{"compound": "Ti4GaAsN2", "space_group": "P-6m2", "method": "ML-r2SCAN meta-GGA", "ΔHf [eV per atom]": -1.37}